Estimates from a network trained on simulations (not first-principles results).

We ran ML-HSE06 on a learned potential's paths on O migration by the vacancy mechanism in GaVO3 (space group R3c) (charge: -2, path: the easiest) and found that its migration barrier is 0.75 eV.
When a neutral O vacancy in Cu2ZrO5 (space group Cc) (O-rich) is calculated with ML-r2SCAN+U, the formation energy is 0.70 eV.
We ran ML-HSE06 with spin–orbit coupling on the Ge/In0.1875Al0.25Ga0.5625As heterojunction, (001) orientation, at the in-plane lattice constant of In0.25Al0.75P (remark: this method failed a lab check) and found that its electron barrier from the first layer into the second is 0.04 eV.
We ran ML-r2SCAN+rVV10 on the interface between Tl(0001) and ZnGa2O4(001) (remark: this method failed a lab check) and found that its work of separation is 0.72 J/m².
We ran ML-DFT (r2SCAN) on Ba4CuP4Pd3 (space group P63/mmc, No. 194) and found that its resistivity at 300 K is 43.4 μΩ cm.
When the Cu2CdSiSe4(010) surface (space group Pmn21, No. 31) is calculated with ML-RPBE, the adsorption energy of H by RPBE is 1.43 eV.
We ran ML-r2SCAN with HSE06's shift on amorphous Si0.88Zn0.12O1.04N0.56 (remark: a learned potential made the glass; this method failed a lab check) and found that its estimated Tauc gap is 4.80 eV.
When the LuY15Br48(010) surface (space group Cm, No. 8) is calculated with ML-r2SCAN+rVV10, the surface energy is 0.22 J/m².
We ran ML-r2SCAN with hybrid band edges on amorphous Ga0.9Y0.1O0.91N0.39 deposited on GaN (remark: a learned potential made the glass; this method failed a lab check) and found that its electron barrier is 0.22 eV.
We ran ML-DFT (r2SCAN) on a dilute Al solute in Rh (space group Fm-3m) and found that its heat of solution from its element is -2.01 eV.
We ran ML-r2SCAN+rVV10 with HSE06 band edges on YOF(0001) (R-3m) covered by LaRh(111) (Cmcm) (remark: this method failed a lab check) and found that its electron barrier is 1.88 eV.
We ran an ML model of the study of a defect (r2SCAN+rVV10, against HSE06's band edges) on substitutional Ni on the Sb site in ordered Sb2Se1.5S1.5 (space group Pmc21, No. 26) (remark: further charges may be stable) and found that its defect's formation energy in mid-gap, under the growth that favours it is 0.94 eV.
When Ir4ZnAl3 (space group Im-3m) is calculated with ML-DFT (r2SCAN), the shear modulus is 136 GPa.
We ran ML-DFT (r2SCAN) on a dilute Fe impurity in Sn (space group I41/amd, No. 141) and found that its heat of solution from its element is 1.41 eV.
We ran ML-DFT (r2SCAN) on the TiPd4Au3(310) surface (space group I4/mmm, No. 139) and found that its surface energy is 1.45 J/m².
We ran ML-r2SCAN+rVV10 on the interface between Ba(110) and LiYF4(101) (remark: this method failed a lab check) and found that its work of separation is 0.53 J/m².
When a dilute Mn solute in C (space group P63/mmc) is calculated with ML-r2SCAN+rVV10, the heat of solution from its element is 5.04 eV.
We ran ML-DFT (r2SCAN) on Cs2MnFe(CO)6 (space group Fm-3m) and found that its hole mass is 6.8 m_e.
When La4TmSc3N8 (space group Pbcm, No. 57) is calculated with ML-r2SCAN+rVV10, the shear modulus is 84 GPa.
When Sc2ZnIn2HgS8 (space group P-1) is calculated with ML-DFT (r2SCAN), the electronic permittivity is 6.76.
We ran ML-r2SCAN+rVV10 with HSE06 band edges on the interface between Cu(001) and Y2SiO5(001) and found that its electron barrier is 3.19 eV.
When CdS(100) (F-43m) with a WTe2(001) (Pmn21) overlayer is calculated with ML-r2SCAN+rVV10 (remark: this method failed a lab check), the work of separation is 0.35 J/m².
We ran ML-DFT (r2SCAN) on Gd2Hf2O7 (space group C2/m, No. 12) and found that its estimated band gap is 4.66 eV.
When Sr2Al3CuGe4 (space group P-4m2, No. 115) is calculated with ML-DFT (r2SCAN), the shear modulus is 29.9 GPa.
When amorphous SiO2/HfO2 with an oxide layer of 75% Al and 25% B is calculated with ML-DFT (r2SCAN) (remark: a learned potential made the glass; this method failed a lab check; the HfO2 is largely crystalline), the threshold shift is 0.136 V.
We ran ML-DFT (r2SCAN) on a pair of Al_Mn and Mn_Al antisite defects in Mn2Co3Al (space group Cmmm, No. 65) (charge: 0) and found that its energy to exchange two nearby atoms is 0.05 eV.
We ran ML-r2SCAN on a learned potential's paths on O vacancy migration in Sr6Ni2O (space group Fm-3m, No. 225) (path: the easiest) and found that its migration barrier is 2.37 eV.
When the InGaAs (In content 43.75%)/GaP heterojunction, (110) orientation, at the in-plane lattice constant of GaAs is calculated with ML-HSE06 with spin–orbit coupling (remark: this method failed a lab check), the hole barrier from the first layer into the second is 0.55 eV.
We ran ML-r2SCAN+rVV10 with HSE06 band edges on I-42d CdSnP2(110) on Fm-3m Cs2PbCl6(110) and found that its valence offset (film less substrate) is 1.90 eV.
When the Mn12AlIn3N16(110) surface (space group Pm-3m, No. 221) is calculated with ML-DFT (r2SCAN), the work function is 4.13 eV.
When EuSn2TaV8O28 (space group Pc, No. 7) is calculated with ML-DFT (r2SCAN), the shear modulus is 27.0 GPa.
When NbBr4F (space group P-1, No. 2) is calculated with ML-r2SCAN+rVV10, the shear modulus is 7.1 GPa.